ML-DFT-r2SCAN predicts that WRh12Co6 [#115] has an ωp of 3.78 eV.

ML-DFT-r2SCAN predicts that Hf6TiMg5 [#65] has an ωp of 2.22 eV.

ML-DFT-r2SCAN gives Ca3La2CeMg6 [P4/mmm] an ωp of 2.45 eV.

ML-DFT-r2SCAN gives Mg6InSnRh8 [#3] an ωp of 5.34 eV.

ML-DFT-r2SCAN gives Ga21Ag7Sn3Au [#59] an ωp of 4.74 eV.

ML-DFT-r2SCAN predicts that VNi4Ga3 [#123] has an ωp of 4.09 eV.

ML-DFT-r2SCAN gives Ca2Zr2Zn2Fe2As4Pd3 [C2/m] an ωp of 1.67 eV.

ML-DFT-r2SCAN predicts that SrCa3Si4 [#25] has a r2SCAN plasma frequency of 2.50 eV.

ML-DFT-r2SCAN predicts that La2Rh6SnB [#166] has an ωp of 2.79 eV.

ML-DFT-r2SCAN gives LaCuPoAs4Rh3 [P-4m2] an ωp of 3.66 eV.

ML-DFT-r2SCAN gives Mg8CuIn2 [#2] an ωp of 5.62 eV.

ML-r2SCAN+rVV10, from the Fermi surface predicts that Ba2ScHfS6 [Fm-3m] has a direction-averaged plasma frequency of 2.34 eV.

ML-DFT-r2SCAN gives Sr5MgZn4 [P4/mmm] an ωp of 4.53 eV.

ML-DFT-r2SCAN predicts that ZrTaBiB [#194] has an ωp of 4.57 eV.

ML-DFT-r2SCAN predicts that MgCo2In3 [#63] has an ωp of 2.34 eV.

ML-DFT-r2SCAN predicts that LaNi9Si2 [#123] has an ωp of 2.49 eV.

ML-DFT-r2SCAN gives Sr2RhIrSn4 [#38] an ωp of 4.09 eV.

ML-DFT-r2SCAN gives TaRh2 [#227] an ωp of 3.80 eV.

ML-DFT-r2SCAN gives TaMoMn [I4mm] an ωp of 4.56 eV.

ML-DFT-r2SCAN gives Mn4CuAl5 [#123] an ωp of 3.70 eV.

ML-DFT-r2SCAN gives NbSc2Co [#99] an ωp of 3.24 eV.

ML-DFT-r2SCAN predicts that Ga4GeBi [P21/m] has an ωp of 5.97 eV.

ML-DFT-r2SCAN predicts that Cu4Ir9Rh2W9 [#12] has an ωp of 3.63 eV.

ML-DFT-r2SCAN gives La2PtAl3 [#146] an ωp of 2.38 eV.